Rough figures, taken from calculations and perturbed at random

compound & case & method & neutral binding energy [eV] \\
\hline
monoclinic HfO2 & Lu at a site normally held by Hf and C substituting for O on neighbouring sites & approximate HSE06 & 2.79 \\